Estimated by a model fitted to DFT

[surrogate r2SCAN+rVV10] Zr2Se(100)/TaB(010): work of separation per unit area = 3.19 J/m²
[surrogate r2SCAN+rVV10] ThTe(110)/CsPbCl3(100) (remark: this method failed a lab check: work of separation): work of separation per unit area = 0.97 J/m²
[surrogate r2SCAN+rVV10] I4/mmm TiGa3(001) on Pm-3m Ba3SnO(110): work of separation per unit area = 1.06 J/m²
[surrogate r2SCAN+rVV10] NiAs(10-10)/KPrO2(10-14) (remark: this method failed a lab check: work of separation): work of separation per unit area = 0.67 J/m²
[surrogate r2SCAN+rVV10] CuSe2(001)/Ti2AlN(0001): work of separation per unit area = 4.25 J/m²
[surrogate r2SCAN+rVV10] CoPt(100)/AuSn4(001): work of separation per unit area = 3.05 J/m²
[surrogate r2SCAN+rVV10] Nb(110)/KMgF3(110) interface (remark: this method failed a lab check: a work of adhesion's change between two substrates): interface separation energy = 0.74 J/m²
[surrogate r2SCAN+rVV10] TiSi2(010) (Cmcm)/Co2MnGa(100): work of separation per unit area = 4.49 J/m²
[surrogate r2SCAN+rVV10] P63/mmc Ti2InN(0001) on Fm-3m HoTe(100): work of separation per unit area = 2.33 J/m²
[surrogate r2SCAN+rVV10] P63/mmc LiO(0001) on C2/c CaAl4O7(100): work of separation per unit area = 1.17 J/m²
[surrogate r2SCAN+rVV10] R-3m B(10-11) on F-43m InAs(110): work of separation per unit area = 1.76 J/m²
[surrogate r2SCAN+rVV10] TaS2(0001)/GaAsO4(0001) (remark: this method failed a lab check: work of separation): work of separation per unit area = 0.35 J/m²
[surrogate r2SCAN+rVV10] Fm-3m ZrB12(110) on Pm-3m YAg(110): work of separation per unit area = 3.63 J/m²
[surrogate r2SCAN+rVV10] AgMg(110)/O-ended PtCoO2(01−11) interface (remark: this method has passed no lab check, and failed one on pairs that react): interface separation energy = 2.55 J/m²
[surrogate r2SCAN+rVV10] P63/mcm Zr5Al3C(0001) on P-3m1 SrZn2P2(0001) (remark: this method failed a lab check: work of separation): work of separation per unit area = 2.12 J/m²
[surrogate r2SCAN+rVV10] Im-3m Fe(110) on Fd-3m ZnGa2O4(110) (remark: this method failed a lab check: work of separation): work of separation per unit area = 2 J/m²